Estimates, from a fitted model

# ML-estimated rigidity modulus [GPa]; ML-estimated enthalpy of formation [eV/atom]; ML-estimated Debye characteristic temperature [K]
SiB2 | 136 -0.11 1032
Al2Fe3Ge3O12 | 84 -2.2 606
BaH4SO6 | 12.9 -1.8 292
CsFeAgGe4O10 | 28.5 -1.8 319
calcium peroxide | 56 -2.3 556
HoOs4Bi6 | 39.6 0.02 178
TaNbAl2S8 | 24.0 -1.1 287
AlMg2 | 22.1 -0.05 400
Ru2CTe | 57 0.10 283
Zr0.05Ti0.95C0.98 | 188 -1.0 906
I2O7 | 23.7 -0.14 275
Ti0.9Zr0.1C0.96 | 185 -1.0 883
Ce2GeSO4 | 48.4 -3.0 369
Rb3TbF6 | 14.3 -3.5 228
beryllium mononitride | 161 -0.9 1192
Cd2Ge | 25.9 0.01 231
RuSe0.078S1.872 | 127 -0.69 533
Ba0.0003Ca0.0097Fe0.98Ag0.01CO3 | 43.7 -1.6 504
Hf0.95Y0.05O2 | 99 -3.9 465
Bi2S5O7 | 19.8 -1.1 240
Sr0.4Fe0.6CuSb | 34.3 -0.30 245
VCo | 71 -0.18 415
Zr2FeRh | 50 -0.54 304
Zr2AlSi | 77 -0.8 438
Hf0.95Zr0.05 (P63/mmc) | 53 -0.07 240
RbSbF3 (Pm-3m) | 12.9 -2.4 211
Ca0.12Mn2.0655Al1.98Fe0.47Ni0.3645Ge3O12 | 84 -2.4 606
Cu2Ga0.19Ge0.81Se3 | 23.1 -0.33 246
YNiP2 | 74 -1.1 451
DyTlO3 | 52 -2.3 317
dinickel germanide | 49.1 -0.31 339
ScSn2O2 | 32.5 -2.1 287